Surrogate-model predictions

Q: What does ML-predicted r2SCAN+rVV10 give for a hexagonal CdS (11-20)/tetragonal RuIn3 (001) junction?
A: The work of separation is 1.4 J/m².

Task: estimate the ML-predicted r2SCAN+rVV10 result for a tetragonal Cu2CdSiTe4 (001)/tetragonal AgGaSe2 (101) junction.
Answer: work of separation 0.44 J/m²

Q: What does ML-predicted r2SCAN+rVV10 give for a cubic BaMoO3 (100)/tetragonal MoO2 (100) junction?
A: The work of separation is 1.81 J/m².

Task: estimate the ML-predicted r2SCAN+rVV10 result for a hexagonal NiSb (0001)/cubic TbHg (111) junction.
Answer: work of separation 2.96 J/m²

Task: estimate the ML-predicted r2SCAN+rVV10 result for an orthorhombic PtGe2 (110)/rhombohedral B6P (10-11) junction (remark: this method failed a lab check: work of separation).
Answer: work of separation 2.71 J/m²

Q: What does ML-predicted r2SCAN+rVV10 give for a tetragonal V8N (100)/tetragonal Ba2ZnN2 (001) junction (remark: this method failed a lab check: work of separation)?
A: The work of separation is 2.14 J/m².

Q: What does ML-predicted r2SCAN+rVV10 give for a cubic YB12 (100)/cubic LaAlO3 (100) junction (remark: this method failed a lab check: work of separation)?
A: The work of separation is 2.07 J/m².

Task: estimate the ML-predicted r2SCAN+rVV10 result for a B2 TbZn (110)/hexagonal NbN (10-12) junction.
Answer: work of separation 3.74 J/m²

Task: estimate the ML-predicted r2SCAN+rVV10 result for Fm-3m AcH2(110) on R-3c LaAlO3(10-14) (remark: this method failed a lab check: work of separation).
Answer: work of separation 1.17 J/m²

Q: What does ML-predicted r2SCAN+rVV10 give for a tetragonal TaO2 (110)/monoclinic Ca3V2O8 (201) junction (remark: this method failed a lab check: work of separation)?
A: The work of separation is 1.25 J/m².

Task: estimate the ML-predicted r2SCAN+rVV10 result for an orthorhombic Gd3NbO7 (010)/cubic BaS (100) junction.
Answer: work of separation 0.59 J/m²

Q: What does ML-predicted r2SCAN+rVV10 give for Ta2O5 (110) (B-type pentoxide type) covered by Os (0001) (remark: this method failed a lab check: a work of adhesion's change between two substrates)?
A: The work of separation is 1.47 J/m².

Q: What does ML-predicted r2SCAN+rVV10 give for a rhombohedral PdCoO2 (01-12)/tetragonal TiH2 (101) junction?
A: The work of separation is 2.66 J/m².

Q: What does ML-predicted r2SCAN+rVV10 give for a cubic SrHg (111)/hexagonal BeO (0001)A junction (remark: this method failed a lab check: work of separation)?
A: The work of separation is 1.62 J/m².

Q: What does ML-predicted r2SCAN+rVV10 give for a monoclinic Ta6S (100)/CaF2-type NiSi2 (110) junction?
A: The work of separation is 3.05 J/m².

Task: estimate the ML-predicted r2SCAN+rVV10 result for a trigonal PtSe2 (0001)/6H SiC (0001)B junction (remark: this method failed a lab check: work of separation).
Answer: work of separation 0.79 J/m²

Q: What does ML-predicted r2SCAN+rVV10 give for a CaCu5-type YCo5 (0001)/NaCl-type ThP (100) junction?
A: The work of separation is 3.16 J/m².

Q: What does ML-predicted r2SCAN+rVV10 give for a bcc Cr (111)/chalcopyrite AgAlTe2 (110) junction (remark: this method failed a lab check: work of separation)?
A: The work of separation is 1.83 J/m².

Task: estimate the ML-predicted r2SCAN+rVV10 result for a rhombohedral Ni3Se2 (11-20)/trigonal Ag2F (01-11) junction.
Answer: work of separation 1.88 J/m²

Task: estimate the ML-predicted r2SCAN+rVV10 result for R32 Ni3Se2(10-11) on F-43m CdSe(100) (remark: this method failed a lab check: work of separation).
Answer: work of separation 0.98 J/m²

Task: estimate the ML-predicted r2SCAN+rVV10 result for a face-centered cubic Th (110)/orthorhombic YF3 (101) junction (remark: this method failed a lab check: work of separation).
Answer: work of separation 0.85 J/m²

Task: estimate the ML-predicted r2SCAN+rVV10 result for a β-Mn-type Mo3Al2C (100)/hexagonal Hf2S (10-12) junction.
Answer: work of separation 3.87 J/m²

Task: estimate the ML-predicted r2SCAN+rVV10 result for a tetragonal Hf2Si (101)/rhombohedral RbTbSe2 (10-11) junction (remark: this method failed a lab check: work of separation).
Answer: work of separation 1.05 J/m²

Task: estimate the ML-predicted r2SCAN+rVV10 result for Pnma ZrGe(110) on Pnma LaCrO3(100) (remark: this method failed a lab check: work of separation).
Answer: work of separation 2.36 J/m²

Q: What does ML-predicted r2SCAN+rVV10 give for Fm-3m Rh(100) on P6/mmm NbAu2(10-11)?
A: The work of separation is 4.6 J/m².

Task: estimate the ML-predicted r2SCAN+rVV10 result for a GdFeO3-type SrRuO3 (100)/L12 VRh3 (100) junction.
Answer: work of separation 3.36 J/m²

Q: What does ML-predicted r2SCAN+rVV10 give for a hexagonal NbSe2 (0001)/B2 SmRh (110) junction?
A: The work of separation is 1.87 J/m².

Q: What does ML-predicted r2SCAN+rVV10 give for a rhombohedral BiFeO3 (11-20)/tetragonal Ca4Sb2O (001) junction?
A: The work of separation is 1.23 J/m².

Q: What does ML-predicted r2SCAN+rVV10 give for a CuAu-I-type MnPt (001)/hexagonal MnTe (10-10) junction (remark: this method failed a lab check: work of separation)?
A: The work of separation is 1.55 J/m².

Q: What does ML-predicted r2SCAN+rVV10 give for a hexagonal Hf2S (0001)/hexagonal Dy (0001) junction?
A: The work of separation is 3.18 J/m².

Task: estimate the ML-predicted r2SCAN+rVV10 result for Pm-3m LuPd(100) on Pm-3m SrTl(100).
Answer: work of separation 2.22 J/m²

Q: What does ML-predicted r2SCAN+rVV10 give for a tetragonal Hf3Si2 (100)/cubic YZn (111) junction?
A: The work of separation is 3.06 J/m².